Estimated by a model fitted to DFT

crystal & space group & system & theory & remark & result \\
\hline
rhombohedral perovskite LaAlO3 & - & B on La's site next to Ga on O's site & surrogate HSE06 & shallow levels aren't counted & location of ε(-2/-3) above the valence band edge 4.69 eV \\
zinc-blende InP & F-43m & C on the P sublattice paired with the Na_In substitutional defect at nearest-neighbour distance & ML-predicted HSE06 & shallow levels aren't counted & ε(-2/-3) referenced to the valence band edge 1.07 eV \\
SiC & - & +1 state of Zr_i, 3C & ML-r2SCAN & - & migration barrier 1.91 eV \\
2H-MoS2 & P63/mmc & nearest-neighbor pair of a Si atom occupying a Mo site and O replacing a S atom & estimated HSE06 & shallow levels aren't counted & transition level above valence band (-1/-2) 0.81 eV \\
wurtzite AlN & P63mc & Mn at an interstitial site immediately neighbouring interstitial Cl & estimated HSE06 & - & neutral-state association energy 1.34 eV \\
germanium & - & vacancy of Ge next to interstitial Na & ML-estimated HSE06 & - & binding energy (positive if they attract) (between neutral defects) 1.3 eV \\
diamond cubic Si & Fd-3m & complex formed by interstitial vanadium and a substitutional Bi impurity & ML-predicted HSE & - & binding energy (positive if they attract) (Bi_Si(0) + vanadium_i(0) → Bi_Si–vanadium_i(0)) 0.55 eV \\
zinc-blende GaP & - & Li_Ga-Be_i complex & ML-predicted HSE06 & - & fixed-charge binding energy (q = 0) 2.58 eV \\
zinc-blende SiGe & F-43m & In_Si-W_Ge complex, an ordered alloy & surrogate HSE06 & - & energy gain upon In_Si(-1) + W_Ge(+1) → In_Si–W_Ge(0) 0.71 eV \\
hexagonal BN & - & 1NN complex of a single C atom replacing B with Si substituting for B & ML-estimated HSE06 & - & binding energy (positive if they attract) (C_B(0) + Si_B(-1) → C_B–Si_B(-1)) 0.36 eV \\
theta-Al2O3 & - & In at a site normally held by Al with the Cl interstitial as its nearest neighbour & ML-HSE06 & - & energy gain upon In_Al(0) + Cl_i(0) → In_Al–Cl_i(0) 0.23 eV \\
sphalerite ZnSe & - & single K interstitial directly beside a single Zn vacancy & ML-HSE06 & shallow levels aren't counted & ε(+1/-1) above the valence band maximum 0.24 eV \\
zinc-blende GaAs & - & Al replacing a Ga atom paired with a Cu_i interstitial & estimated HSE06 & - & binding energy associated with Al_Ga(0) + Cu_i(+1) → Al_Ga–Cu_i(+1) 0.07 eV \\
wurtzite ZnO & - & Li_Zn substitutional defect and Se substituting for O side by side & ML-HSE06 & - & pair binding energy (Li_Zn(-1) + Se_O(+1) → Li_Zn–Se_O(0)) 1.17 eV \\
TaN & P-6m2 & Zr_N–V_N pair, WC-type & ML-r2SCAN & - & kinetic barrier to long-range diffusion 4.79 eV \\
monoclinic HfO2 & - & substitutional Sc on the Hf site adjacent to the N_O substitutional defect & estimated HSE06 & - & neutral complex dissociation energy 1.64 eV \\